Surrogate-model predictions

Formula; Space group; Case; Theory; Remark; Result
BN; F-43m; Be on B's site next to Sb on B's site; ML-HSE06 hybrid DFT; -; binding energy of the complex ((Be_B–Sb_B)′ from Be_B′ + Sb_B^×, > 0 is attractive) 0.34 eV
gallium mononitride; -; Hf_Ga-Te_N; surrogate HSE06 hybrid DFT; -; binding energy of the complex (n-type limit, EF = Ec, > 0 is attractive) -0.57 eV
HfO2; Pca21; I on O's site next to interstitial Ni; estimated HSE06 hybrid DFT; -; binding energy of the complex ((I_O–Ni_i)^••• from I_O^• + Ni_i^••, > 0 is attractive) 0.08 eV
bixbyite In2O3; Ia-3; Ca on In's site next to F on O's site; ML-estimated HSE06 hybrid DFT; shallow levels aren't counted; transition level ε(+/0) measured down from the CBM 2.27 eV
4H-SiC; P63mc; Cl on C's site next to Cl on C's site; ML-estimated HSE06 hybrid DFT; -; binding energy of the complex ((Cl_C–Cl_C)^••• from Cl_C^• + Cl_C^••, > 0 is attractive) 0.07 eV
θ-aluminum(III) oxide; -; Zn_Al-Ni_i; surrogate HSE06 hybrid DFT; -; binding energy of the complex (neutral pair from neutral constituents, > 0 is attractive) 3.71 eV
monoclinic zirconium(IV) oxide; -; Nb_Zr-Cu_i; surrogate HSE06 hybrid DFT; -; binding energy of the complex ((Nb_Zr–Cu_i)^••• from Nb_Zr^• + Cu_i^••, > 0 is attractive) -0.24 eV
aluminium nitride; -; V_Al-mediated Re_Al diffusion, q=-1; ML-estimated r2SCAN meta-GGA; -; migration barrier 3.11 eV
CaF2; Fm-3m; interstitial Li next to interstitial Ni; ML-predicted HSE06 hybrid DFT; -; binding energy of the complex (neutral pair from neutral constituents, > 0 is attractive) 1.2 eV
rhombohedral LaAlO3; R-3c; Mn on La's site next to interstitial Al; surrogate HSE06 hybrid DFT; -; binding energy of the complex ((Mn_La–Al_i)^•••• from Mn_La^• + Al_i^•••, > 0 is attractive) 0.75 eV
beta-Ga2O3; C2/m; C on O's site next to interstitial Cu; ML-estimated HSE06 hybrid DFT; shallow levels aren't counted; transition level ε(3+/2+) measured from the VBM 1.9 eV
diamond cubic Si; Fd-3m; interstitial F next to interstitial Li; surrogate HSE06 hybrid DFT; -; binding energy of the complex ((F_i–Li_i)^× from F_i′ + Li_i^•, > 0 is attractive) 0.89 eV